Surrogate-model predictions

{"formula": "monoclinic HfO2", "case": "Zr-Be pair (Zr_Hf–Be_i)", "xc": "ML-HSE06", "association energy for neutral pair from neutral constituents (positive if bound) [eV]": 0.11}
{"formula": "α-quartz SiO2", "sg": "P3221", "case": "Ga on Si's site next to Zn on Si's site", "xc": "ML-estimated HSE06", "association energy for (Ga_Si-Zn_Si)^{3-} formed from Ga_Si^{-} + Zn_Si^{2-} (positive if bound) [eV]": -2.03}
{"formula": "monoclinic ordered Hf0.5Zr0.5O2", "sg": "Pc", "case": "Li-Zr pair (Li_Zr–Zr_Hf), atomically ordered alloy", "xc": "ML-predicted HSE06", "association energy for n-type limit, EF = Ec (positive if bound) [eV]": -0.2}
{"formula": "zinc-blende BN", "case": "Ge interstitial migration, charge state 0", "xc": "ML-predicted r2SCAN", "migration barrier [eV]": 1.75}
{"formula": "hexagonal La2O3", "case": "Si-Zn pair (Si_La–Zn_La)", "xc": "ML-estimated HSE06", "remark": "shallow levels aren't counted", "transition level ε(0/2−) measured from the VBM [eV]": 4.67}
{"formula": "HfSiO4", "sg": "I41/amd", "case": "Mn migration by the interstitial mechanism, zircon-type, charge +3", "xc": "ML-HSE06", "migration barrier [eV]": 0.76}
{"formula": "sinoite (Si2N2O)", "case": "Al-As pair (Al_Si–As_Si)", "xc": "ML-HSE06", "association energy for p-type limit, EF = Ev (positive if bound) [eV]": 0.3}
{"formula": "cubic Sc2O3", "case": "Si-Be pair (Si_Sc–Be_i)", "xc": "ML-HSE06", "association energy for neutral pair from neutral constituents (positive if bound) [eV]": 1.72}
{"formula": "rock-salt TaC", "case": "diffusion of C-site Sb via C vacancies", "xc": "ML-r2SCAN", "migration barrier [eV]": 4.28}
{"formula": "diamond cubic Si", "sg": "Fd-3m", "case": "Mg on Si's site next to interstitial H", "xc": "ML-HSE06", "association energy for (Mg_Si-H_i)^{0} formed from Mg_Si^{-} + H_i^{+} (positive if bound) [eV]": 1.48}
{"formula": "θ-Al2O3", "sg": "C2/m", "case": "B-Zn pair (B_Al–Zn_Al)", "xc": "estimated HSE06", "association energy for (B_Al-Zn_Al)^{-} formed from B_Al^{0} + Zn_Al^{-} (positive if bound) [eV]": 0.14}
{"formula": "bixbyite In2O3", "case": "Ca-Cl pair (Ca_In–Cl_O)", "xc": "surrogate HSE06", "association energy for n-type limit, EF = Ec (positive if bound) [eV]": 0.6}
{"formula": "fluorite-type CoSi2", "case": "diffusion of Si-site F via Si vacancies", "xc": "estimated r2SCAN", "migration barrier [eV]": 1.7}
{"formula": "tetragonal SnO", "case": "Al-Na pair (Al_Sn–Na_i)", "xc": "surrogate HSE06", "association energy for EF = Ev + Eg/2 (positive if bound) [eV]": 0.4}
{"formula": "2H-MoS2", "case": "Ga-N pair (Ga_Mo–N_i)", "xc": "ML-HSE06", "association energy for (Ga_Mo-N_i)^{2-} formed from Ga_Mo^{2-} + N_i^{0} (positive if bound) [eV]": 1.25}
{"formula": "2H-WS2", "sg": "P63/mmc", "case": "Re-Se pair (Re_W–Se_S)", "xc": "ML-HSE06", "association energy for neutral pair from neutral constituents (positive if bound) [eV]": -0.06}
{"formula": "B4 ZnO", "case": "vacancy-Li pair (Vac_Zn–Li_i)", "xc": "ML-predicted HSE06", "remark": "shallow levels aren't counted", "transition level ε(+/0) measured from the VBM [eV]": 0.08}
{"formula": "Cu2O", "sg": "Pn-3m", "case": "Cl on O's site next to interstitial Co", "xc": "surrogate HSE06", "remark": "shallow levels aren't counted", "acceptor ionization energy (0/−) [eV]": 1.97}
{"formula": "monoclinic Ga2O3", "case": "C-Mo pair (C_O–Mo_Ga)", "xc": "ML-predicted HSE06", "remark": "shallow levels aren't counted", "transition level ε(6+/5+) measured from the VBM [eV]": 1.28}
{"formula": "rhombohedral perovskite AlLaO3", "case": "Ag-B pair (Ag_Al–B_Al)", "xc": "ML-HSE06", "remark": "shallow levels aren't counted", "donor ionization energy (+/0) [eV]": 4.73}
{"formula": "4H-SiC", "sg": "P63mc", "case": "Be on Si's site next to Te on Si's site", "xc": "surrogate HSE06", "association energy for (Be_Si-Te_Si)^{+} formed from Be_Si^{-} + Te_Si^{2+} (positive if bound) [eV]": 1.17}
{"formula": "monoclinic ZnGaInO4", "sg": "P2/m", "case": "Mg-N pair (Mg_In–N_O), atomically ordered alloy", "xc": "estimated HSE06", "association energy for (Mg_In-N_O)^{2-} formed from Mg_In^{-} + N_O^{-} (positive if bound) [eV]": -0.76}
{"formula": "zinc-blende GaP", "case": "Fe-Sc pair (Fe_Ga–Sc_Ga)", "xc": "ML-HSE06", "remark": "shallow levels aren't counted", "acceptor ionization energy (0/−) [eV]": 0.86}
{"formula": "zinc-blende InP", "case": "B-C pair (B_In–C_P)", "xc": "surrogate HSE06", "association energy for neutral pair from neutral constituents (positive if bound) [eV]": -0.23}
{"formula": "sphalerite ZnTe", "case": "vacancy-Na pair (Vac_Zn–Na_i)", "xc": "ML-predicted HSE06", "association energy for (Vac_Zn-Na_i)^{-} formed from Vac_Zn^{2-} + Na_i^{+} (positive if bound) [eV]": 1}
{"formula": "zinc-blende ZnS", "sg": "F-43m", "case": "Hf-Re pair (Hf_Zn–Re_Zn)", "xc": "ML-estimated HSE06", "remark": "shallow levels aren't counted", "transition level ε(+/0) measured from the VBM [eV]": 2.71}
{"formula": "rutile GeO2", "case": "S interstitial migration, charge state -2", "xc": "ML-estimated r2SCAN", "migration barrier [eV]": 0.6}
{"formula": "bulk 2H-WSe2", "case": "Hf interstitial migration, charge state +4", "xc": "ML-r2SCAN", "migration barrier [eV]": 1.6}
{"formula": "monoclinic ZrO2", "sg": "P21/c", "case": "Mg on Zr's site next to Y on Zr's site", "xc": "surrogate HSE06", "remark": "shallow levels aren't counted", "transition level ε(+/0) measured from the VBM [eV]": 0.62}
{"formula": "tetragonal TiSrO3", "case": "Cl interstitial migration, charge state +3", "xc": "estimated r2SCAN", "migration barrier [eV]": 1.52}
{"formula": "cubic C", "sg": "Fd-3m", "case": "Br-vacancy pair (Br_C–Vac_C)", "xc": "ML-HSE06", "remark": "shallow levels aren't counted", "acceptor ionization energy (0/−) [eV]": 3.15}
{"formula": "rock-salt MgO", "case": "La-K pair (La_Mg–K_i)", "xc": "ML-estimated HSE06", "remark": "shallow levels aren't counted", "transition level ε(2+/0) measured from the VBM [eV]": 6.33}